ML estimates for known or invented materials (not first-principles results):

Crystal, Space group, System, Theory, Result
TiN(001) in contact with BaF2(110) (fluorite structure), -, -, ML-r2SCAN+rVV10 with HSE06 band edges, electron Schottky barrier 1.92 eV
YSe on β-Ga2O3(001), -, -, ML-DFT (r2SCAN), interface energy per unit area -2.96 J/m2
Mg1 Mo6 Se6, "C2/m, #12", -, ML-r2SCAN+rVV10, predicted VBM–CBM gap 0.00 eV
Al1 In7 P8, "F-43m, #216", "In diffusing interstitially, ion charge: 3, path: the easiest", ML-r2SCAN+rVV10 on a learned potential's paths, migration energy 0.96 eV